Approximate values from a learned model for real and hypothetical materials:

Calculations on the KxNa1−xTaO3 (x = 0.5)/strontium zirconate heterojunction on a (001) Sr0.5Pb0.5Zr0.5Sn0.5O3 substrate with an ML model of a dielectric-dependent hybrid+SOC (remark: this method failed a lab check) yield a valence-band edge of K0.5Na0.5TaO3 above that of SrZrO3 of 0.52 eV.

With an ML model of a dielectric-dependent hybrid+SOC, we obtain for the sodium tantalate/LaAlxSc1−xO3 (x = 0.5) heterojunction on a (001) Ca0.5Pb0.5Zr0.5Ge0.5O3 substrate (remark: this method failed a lab check) a valence-band edge of NaTaO3 above that of LaAl0.5Sc0.5O3 of -0.11 eV.